ML-r2SCAN meta-GGA predicts that LaZr on amorphous ZrO2 with 7 O/nm² between them (remark: a learned potential made the glass) has a W_sep (unrelaxed) of 3.7 J m⁻².

ML-r2SCAN meta-GGA gives crystalline Sr3Hf on an amorphous HfO2 substrate (remark: a learned potential made the glass) a W_sep (unrelaxed) of 3.0 J m⁻².

ML-r2SCAN meta-GGA predicts that Hf3Ga on an amorphous ZrO2 substrate, with 4.5 interfacial O atoms per nm² (remark: a learned potential made the glass) has a W_sep (unrelaxed) of 4.0 J m⁻².

ML-r2SCAN meta-GGA gives Ba3Au on amorphous HfO2 (remark: a learned potential made the glass) a W_sep (unrelaxed) of 2.2 J m⁻².

ML-r2SCAN meta-GGA gives Al on an amorphous ZrO2 substrate (remark: a learned potential made the glass) a W_sep (unrelaxed) of 2.1 J m⁻².

ML-r2SCAN meta-GGA gives crystalline Ti3ZrC4 on an amorphous HfO2 substrate (remark: a learned potential made the glass) a W_sep (unrelaxed) of 1.8 J m⁻².

ML-r2SCAN meta-GGA predicts that Bi3Ti on amorphous HfO2 with 4.5 O/nm² between them (remark: a learned potential made the glass) has a W_sep (unrelaxed) of 2.6 J m⁻².

ML-r2SCAN meta-GGA predicts that crystalline IrRu on an amorphous ZrO2 substrate, with 7 interfacial O atoms per nm² (remark: a learned potential made the glass) has a W_sep (unrelaxed) of 1.6 J m⁻².